Estimated by a model fitted to DFT

We ran surrogate r2SCAN on interstitially diffusing Mo with charge +1 in InP (space group F-43m) (zinc-blende) and found that its hopping barrier for long-range diffusion is 1 eV.
We ran ML-HSE06 on interstitial vanadium diffusion in orthorhombic disilicon dinitride oxide (space group Cmc2_1) (q = 0) and found that its migration barrier is 0.61 eV.
We ran surrogate r2SCAN on the +2 state of Pt_i in BAs (space group F-43m) (zinc-blende) and found that its hopping barrier for long-range diffusion is 1.79 eV.
When vanadium migration by the vacancy mechanism in SiC (space group F-43m) (3C, on Si's site, paired with a vacancy of Si, charge 0) is calculated with ML-HSE06 hybrid DFT, the migration barrier is 5.52 eV.
We ran ML-estimated HSE06 on Ti atom at an interstitial site carrying total charge 0 in ZrO2 (space group P21/c) (monoclinic) and found that its kinetic barrier to long-range diffusion is 2.58 eV.
When Cr migration by the interstitial mechanism in GeO2 (space group P3121) (α-quartz, charge 0) is calculated with surrogate r2SCAN, the energy barrier for diffusion (excluding formation) is 0.94 eV.
We ran surrogate r2SCAN on Ta(i) in charge state +3 in WS2 (space group P63/mmc) (bulk 2H) and found that its energy barrier for diffusion (excluding formation) is 1.45 eV.
When interstitially diffusing Ta, q = +3 in rhombohedral YOF is calculated with ML-predicted r2SCAN, the hopping barrier for long-range diffusion is 2.05 eV.
We ran estimated r2SCAN on I_F with a neighbouring V_F with charge +1 in YF3 (orthorhombic) and found that its migration energy is 1.57 eV.
We ran estimated r2SCAN on iron migration by the interstitial mechanism in ZnO (space group P63mc) (wurtzite, charge +2) and found that its kinetic barrier to long-range diffusion is 0.84 eV.
We ran ML-predicted HSE06 on vacancy-mediated Ni diffusion in GaSb (space group F-43m) (zinc-blende, on Ga's site, paired with a vacancy of Ga, charge -1) and found that its diffusion barrier is 1.48 eV.
We ran ML-predicted hybrid DFT (HSE06) on the vanadium–vacancy pair moving on the Ge sublattice in diamond-cubic Ge (+1 charge state) and found that its migration barrier is 1.48 eV.
We ran ML-predicted r2SCAN on Ge migration by the vacancy mechanism in TaC (space group Fm-3m) (rock-salt, on Ta's site, paired with a vacancy of Ta) and found that its energy barrier for diffusion (excluding formation) is 4.33 eV.
When Sc migration by the interstitial mechanism in Si (space group Fd-3m) (diamond-cubic, charge 0) is calculated with surrogate r2SCAN, the migration barrier is 1.94 eV.
We ran surrogate r2SCAN on diffusing In interstitials [+3] in HfO2 (space group Pca21) (polar orthorhombic) and found that its diffusion barrier is 2.11 eV.
We ran surrogate r2SCAN on Se on the O site paired with a O vacancy in the 0 charge state in bixbyite Y2O3 and found that its migration barrier is 2.73 eV.